Calculated results with some random noise added

Compound	Symmetry	System	Theory	Remark	Result
alpha-Al2O3	R-3c	Mg on Al's site next to a vacancy of Al	approximate hybrid DFT (HSE06)	Mg_Al–v_Al(0) can rearrange into a lower defect; Mg_Al–v_Al can rearrange into a lower defect	transition level ε(0/-) measured from the VBM 1.09 eV
HfZrO4	Pc	Ga on Hf's site next to Mg on Hf's site, an ordered alloy	approximate hybrid DFT (HSE06)	some electrons of Ga_Hf–Mg_Hf(-5) may be the host's own; Ga_Hf–Mg_Hf(-5) may not be converged; the host may rearrange around Ga_Hf–Mg_Hf(-5)	transition level ε(3-/5-) measured from the VBM 5.61 eV
wurtzite gallium(III) nitride	P6_3mc, no. 186	substitutional lithium impurity at the gallium site paired with a substitutional aluminum impurity at the gallium site (LiGa–AlGa)	approximate hybrid DFT (HSE06)	-	binding energy of the complex for (Al_Ga-Li_Ga)′ from Al_Ga^× + Li_Ga′ (> 0 is attractive) -0.62 eV
monoclinic hafnia	P2_1/c, no. 14	oxygen vacancy paired with a substitutional magnesium impurity at the hafnium site (VO–MgHf)	approximate hybrid DFT (HSE06)	-	transition level ε(-/2-) measured from the VBM 5.11 eV
zinc-blende GaAs	F-43m	Be on Ga's site next to Cu on Ga's site	approximate hybrid DFT (HSE06)	-	transition level ε(0/-) measured from the VBM 0 eV
α-quartz silicon dioxide	P3_221, no. 154	Al_i migration, +3 charge state	approximate DFT (r2SCAN)	-	migration energy (Em) parallel to [0 0 1] 0.01 eV
β-gallium(III) oxide	-	substitutional titanium impurity at the gallium site paired with a substitutional fluorine impurity at the oxygen site (TiGa–FO)	approximate hybrid DFT (HSE06)	-	transition level ε(2+/+) measured from the VBM 3.02 eV
4H-silicon carbide	P6_3mc, no. 186	substitutional sulfur impurity at the carbon site paired with a substitutional germanium impurity at the silicon site (SC–GeSi)	approximate hybrid DFT (HSE06)	-	binding energy of the complex for (Ge_Si-S_C)^× from Ge_Si^× + S_C^× (> 0 is attractive) -0.02 eV
m-zirconium dioxide	-	interstitial hydrogen paired with a substitutional aluminum impurity at the zirconium site (H_i–Al_Zr)	approximate hybrid DFT (HSE06)	-	binding energy of the complex for (Al_Zr-H_i)^× from Al_Zr′ + H_i^• (> 0 is attractive) 0.79 eV